crystal; symmetry; method; result
orthorhombic MnMgBaTe3; Cmm2, orthorhombic; ML-r²SCAN; high-frequency dielectric constant ε∞ (r2SCAN) 6.39
CaB2S4; Cccm; ML-B3LYP; electronic dielectric constant 4.87
orthorhombic TaSc3O7; C222_1, orthorhombic; ML-HSE06; electronic dielectric constant 4.25
orthorhombic HgAg2SiS4; Pmn2_1, orthorhombic; ML-HSE06; electronic dielectric constant 6.04
orthorhombic FeBaNaO3; Cmce, orthorhombic; ML-HSE06; electronic dielectric constant 3.61
monoclinic ScRb3Cl6; P2_1/c, monoclinic; ML-HSE06; electronic dielectric constant 2.54
monoclinic In2CaSi2O8; P2_1/c, monoclinic; ML-HSE06; electronic dielectric constant 2.83
Sr3CaB8O16; P2; ML-r²SCAN; electronic dielectric constant 2.67
Chevrel-phase Mo6US8; -; ML-r²SCANh; electronic dielectric constant 14.3
La3Si3O10F; P-6m2; ML-HSE06; electronic dielectric constant 3.04
hexagonal AgNa3CsF6; P6_3/m, hexagonal; ML-HSE06; electronic dielectric constant 2.27
Li3Sr2TaN4; C2/c; ML-HSE06; electronic dielectric constant 4.76